These calculated values have been blurred a little, so none is exact.

[approximate r²SCAN+rVV10 with HSE06 band edges] The barrier height for holes going from MgAl₂S₄ to GaSe for a vertical GaSe/MgAl₂S₄ heterostructure of monolayers (remark: this method failed a lab check: barrier for holes) is about 0.52 eV.
As for the Ta₅B₆/diamond(111) interface (remark: this method failed its lab check), the electron barrier height with approximate r²SCAN with HSE06 band edges comes out at about 4.1 eV.
Within the approximate HSE06 approximation, the E_CBM - E(4−/3−) for the Ti-P pair (Ti_{Si}–P_{Si}) in β-silicon nitride (remark: some electrons of P_Si–Ti_Si(-3) may be the host's own; some electrons of P_Si–Ti_Si(-4) may be the host's own; P_Si–Ti_Si(-4) may not be converged) takes the value about 0.4 eV.
Within the approximate r²SCAN approximation, the E(d = 3.53 Å) − E(nearest pair) for q = -2 (lowest found) for the N-B pair (N_{O}–B_{Si}) in hafnon (hafnium silicate) takes the value about -0.21 eV.
For the Si-La pair (Si_{Hf}–La_{Hf}) in monoclinic hafnium oxide (remark: some electrons of La_Hf–Si_Hf(-3) may be the host's own), the metastable E_CBM - E(3−/2−) expected from approximate HSE06 is about 0.34 eV.
The approximate HSE06 prediction for the ΔE_m ([0 0 1] direction) of diffusion of interstitial Mn in rutile titanium dioxide (P4₂/mnm, charge state +3, unpaired electrons: 4) is 1.11 eV.
Applied to the Si₀.₅Ge₀.₅/Si(110) heterojunction with Te on an interfacial Ge or Si site (1.19×10¹⁴ per cm²) (remark: the alloy is an ordered stand-in), approximate r²SCAN gives the segregation energy from bulk Si as 0.0 eV.
Using approximate r²SCAN, we find that the upper limit on E_mig for 3D diffusion for diffusion of interstitial Pt in 4H-silicon carbide (P6₃mc, charge state +2) is about 3.1 eV.
